{"formula": "Zr(0001) on BaSO4(100) (baryte structure)", "xc": "ML-r2SCAN+rVV10 with HSE06 band edges", "barrier height Φ_Bn [eV]": 2.42}
{"formula": "CuAu(101)/Ca-terminated CaZrO3(010) interface", "xc": "ML-r2SCAN+rVV10 with HSE06 band edges", "barrier height Φ_Bn [eV]": 2.45}
{"formula": "Pt(111) on La2SiO5(100) (X1 oxyorthosilicate structure)", "xc": "ML-r2SCAN+rVV10 with HSE06 band edges", "barrier height Φ_Bn [eV]": 3.73}
{"formula": "Cr(110)/PbO(001) interface", "xc": "ML-r2SCAN+rVV10 with HSE06 band edges", "barrier height Φ_Bn [eV]": 0.54}
{"formula": "CuZn(110)/CaO(110) interface", "xc": "ML-r2SCAN+rVV10 with HSE06 band edges", "barrier height Φ_Bn [eV]": 2.11}
{"formula": "Ru(0001)/BaF2(110) interface", "xc": "ML-r2SCAN+rVV10 with HSE06 band edges", "barrier height Φ_Bn [eV]": 3.65}
{"formula": "W(110)/Ta2O5(110) interface", "xc": "ML-r2SCAN+rVV10 with HSE06 band edges", "barrier height Φ_Bn [eV]": 1.05}
{"formula": "Pb(001)/Si-terminated La2SiO5(010) interface", "xc": "ML-r2SCAN+rVV10 with HSE06 band edges", "barrier height Φ_Bn [eV]": 2.26}